Predictions of a model fitted to DFT (not simulated directly)

Compound & Method & Remark & V$_{th}$ shift [V] \\
\hline
amorphous SiO$_{2}$/HfO$_{2}$ interface modified by an oxide layer of 50 at.% Nb and 50 at.% Ta on a cation basis & ML-DFT-r2SCAN & a learned potential made the glass; this method failed a lab check; the HfO2 is largely crystalline & -0.224 \\
amorphous SiO$_{2}$/HfO$_{2}$ interface modified by an oxide layer of 75 at.% Li and 25 at.% B on a cation basis & ML-DFT-r2SCAN & a learned potential made the glass; this method failed a lab check; the HfO2 is largely crystalline & -0.806 \\
amorphous SiO$_{2}$/HfO$_{2}$ interface modified by an oxide layer of 75 at.% Zr and 25 at.% Mo on a cation basis & ML-DFT-r2SCAN & a learned potential made the glass; this method failed a lab check; the HfO2 is largely crystalline & -0.143 \\
amorphous SiO2/HfO2 with an oxide layer of 75% Ta and 25% La & ML-DFT-r2SCAN & a learned potential made the glass; this method failed a lab check; the HfO2 is largely crystalline & -0.264 \\
amorphous SiO$_{2}$/HfO$_{2}$ stack with a layer of molybdenum oxide & ML-DFT-r2SCAN & a learned potential made the glass; this method failed a lab check; the HfO2 is largely crystalline & -0.245 \\
amorphous SiO$_{2}$/HfO$_{2}$ interface modified by an oxide layer of 50 at.% P and 50 at.% Th on a cation basis & ML-DFT-r2SCAN & a learned potential made the glass; this method failed a lab check; the HfO2 is largely crystalline & -0.425 \\
amorphous SiO$_{2}$/HfO$_{2}$ interface modified by an oxide layer of 75 at.% Ta and 25 at.% Yb on a cation basis & ML-DFT-r2SCAN & a learned potential made the glass; this method failed a lab check; the HfO2 is largely crystalline & -0.117 \\
a-SiO$_{2}$/(Ti,Sn)O$_{x}$/a-HfO$_{2}$ (interlayer with Ti:Sn = 50:50 and 3.6×10¹⁴ cations cm⁻²) & ML-DFT-r2SCAN & a learned potential made the glass; this method failed a lab check; the HfO2 is largely crystalline & -0.116 \\
amorphous SiO2/HfO2 with an oxide layer of 50% Lu and 50% Ta & ML-DFT-r2SCAN & a learned potential made the glass; this method failed a lab check; the HfO2 is largely crystalline & -0.075 \\
a-SiO$_{2}$/antimony oxide/a-HfO$_{2}$ heterostructure with an interlayer cation sheet density of 10.9×10¹⁴ cm⁻² & ML-DFT-r2SCAN & a learned potential made the glass; this method failed a lab check; the HfO2 is largely crystalline & -0.272 \\
amorphous SiO$_{2}$/HfO$_{2}$ interface modified by an oxide layer of 75 at.% Mo and 25 at.% Ga on a cation basis & ML-DFT-r2SCAN & a learned potential made the glass; this method failed a lab check; the HfO2 is largely crystalline & -0.110 \\
amorphous SiO2/HfO2 with an oxide layer of 75% Mo and 25% P & ML-DFT-r2SCAN & a learned potential made the glass; this method failed a lab check; the HfO2 is largely crystalline & -0.292 \\